Surrogate-model predictions

CaGeN2 (110) [I-42d]/NdAlO3 (10-14) [R-3c]; estimated r2SCAN+rVV10; W_sep: 1.48 J m⁻²
Ca (100) [Fm-3m]/Ru2B3 (10-12) [P63/mmc]; estimated r2SCAN+rVV10; W_sep: 2.68 J m⁻²